Machine-learning estimates (not first-principles results).

We ran an ML model of a learned potential on amorphous Sr44Al29Si27 oxide and found that its density is 3.52 g/cm3.
We ran ML-rev-vdW-DF2 on FeSiS3 (Pmma, No. 51) and found that its formation energy from the elements is -0.57 eV/atom.